- Nb2O8TiZn (010) surface in C2/c: ML-RPBE ΔE_CH3* (RPBE) 1.20 eV
- CdSnSr in C2/m: ML-r²SCAN intrinsic resistivity at 300 K 65 μΩ cm